# Approximate values from a learned model for real and hypothetical materials (not calculations)

Compound; Space group; Method; Result
ZrB2 on GaP(001); -; ML-r2SCAN; interface energy 1.36 J/m²
Sn2MoO6(10-12) slab; P63/m; ML-r2SCAN+rVV10; E_surf 0.94 J/m²